{"compound": "Sc3IrGa3Si2", "space_group": "P-62m", "method": "ML-r2SCAN meta-GGA", "best-axis ρλ [×10⁻¹⁶ Ω m²]": 24.1}
{"compound": "VKF6", "space_group": "P42/mcm", "method": "ML-r2SCAN meta-GGA", "density-of-states mass md* for holes [m_e]": 14.0}
{"compound": "ZnSr2BaSe4", "space_group": "Cmcm", "method": "ML-r2SCAN meta-GGA", "33 component of the elastic stiffness tensor in Voigt notation [GPa]": 75}
{"compound": "NbAuMnS4", "space_group": "P4/nmm", "method": "ML-r²SCAN+rVV10", "interband ε2 at 1.5 eV": 7.3}